Surrogate-model predictions

{"formula": "F-43m GaP(110) on P42/mnm NiF2(100)", "xc": "surrogate r²SCAN+rVV10", "interfacial work of separation [J m-2]": 0.41}
{"formula": "B6As(01-12) grown on MgI2(0001)", "xc": "surrogate r²SCAN+rVV10", "interfacial work of separation [J m-2]": 0.14}
{"formula": "NbAu2(11-20) grown on AlInAs2(001) [zincblende (100)]", "xc": "surrogate r²SCAN+rVV10", "remark": "this method failed a lab check: work of separation", "interfacial work of separation [J m-2]": 1.71}
{"formula": "P63/mmc Na3Sb(10-10) on Cmc21 Al4CO4(110)", "xc": "surrogate r²SCAN+rVV10", "interfacial work of separation [J m-2]": 1.29}
{"formula": "Fe4N(111) grown on KLaTe2(0001)", "xc": "surrogate r²SCAN+rVV10", "remark": "this method failed a lab check: work of separation", "interfacial work of separation [J m-2]": 0.37}
{"formula": "Bi2Al4O9(010) grown on CaF2(110)", "xc": "surrogate r²SCAN+rVV10", "interfacial work of separation [J m-2]": 0.46}
{"formula": "P63/mmc Ru(10-10) on Fddd TiSi2(111)", "xc": "surrogate r²SCAN+rVV10", "interfacial work of separation [J m-2]": 4.65}
{"formula": "AlB2(0001) grown on BaMg2Sb2(0001)", "xc": "surrogate r²SCAN+rVV10", "remark": "this method failed a lab check: work of separation", "interfacial work of separation [J m-2]": 1.01}